Machine-learning estimates, not calculations

alpha-alumina, F_i–Mg_Al complex by surrogate HSE (remark: shallow levels aren't counted) → (1+/0) thermodynamic transition level above the valence band edge 0.36 eV
α-quartz germanium dioxide, interstitial Mo (Mo_i) diffusion, q = +1 by ML-estimated r²SCAN → migration barrier 0.86 eV